Estimates for ideal, clean interfaces

{"formula": "HfSiO₄(100)/MgAl₂C₂(0001) stack", "xc": "ML-estimated r²SCAN+rVV10", "work of separation [J/m²]": 1.3}
{"formula": "YSe(100)/KMgF₃(100) stack", "xc": "ML-estimated r²SCAN+rVV10", "remark": "this method failed a lab check: work of separation", "work of separation [J/m²]": 0.5}
{"formula": "Mo₃Si(110)/TaAs₂(201̄) stack", "xc": "ML-estimated r²SCAN+rVV10", "work of separation [J/m²]": 3.5}
{"formula": "PdHg(101)/SnO₂(100) stack", "xc": "ML-estimated r²SCAN+rVV10", "remark": "this method failed a lab check: work of separation", "work of separation [J/m²]": 0.8}